Neural-network predictions for possibly hypothetical materials (not first-principles results)

Calculations on La2AuIn7 in P4mm with ML-r2SCAN yield an ε_2^inter(1 eV) of 46.5. Calculations on Si5Ir21Rh14 in P-3m1, #164 with ML-r2SCAN yield an ε_2^inter(1 eV) of 66. Calculations on Lu5NbN6 in C2/m, #12 with ML-r2SCAN yield an ε_2^inter(1 eV) of 6.6. Calculations on Sn3Ti3S in Cmcm, #63 with ML-r2SCAN+rVV10 yield an ε_2^inter(1 eV) of 32.9. Calculations on AcCu6O8(NO3) in Fmm2, #42 with ML-r2SCAN yield an ε_2^inter(1 eV) of 4.62. Calculations on Y5BiSe5 in C2/m, #12 with ML-r2SCAN+rVV10 yield an ε_2^inter(1 eV) of 4.45. With ML-r2SCAN, we obtain for Ti2ZrRh in P4/mmm, #123 an ε_2^inter(1 eV) of 48.6. With ML-r2SCAN+rVV10, we obtain for HfTeBi in C2/m, #12 an ε_2^inter(1 eV) of 20.0. Calculations on Ca4Cu4Si3 in Cmcm, #63 with ML-r2SCAN yield an ε_2^inter(1 eV) of 22.0. With ML-r2SCAN, we obtain for CeSc2N in R-3m, #166 an ε_2^inter(1 eV) of 34.3. With ML-r2SCAN, we obtain for Y2RhGe in Pma2, #28 an ε_2^inter(1 eV) of 33.8. With ML-r2SCAN, we obtain for Mn2FeRh4Pb in Pmmn, #59 an ε_2^inter(1 eV) of 26.3. With ML-r2SCAN+rVV10, we obtain for Sr2NiRh in R3m, #160 an ε_2^inter(1 eV) of 18.8. With ML-r2SCAN, we obtain for ordered AgGa2.5Al2.5 in C2/m, #12 an ε_2^inter(1 eV) of 91. With ML-r2SCAN, we obtain for La9Ga3Sn13Ru6 in Cmc21, #36 an ε_2^inter(1 eV) of 26.7. Calculations on La2CaPt4Sn3 in P-4m2, #115 with ML-r2SCAN yield an ε_2^inter(1 eV) of 25.8.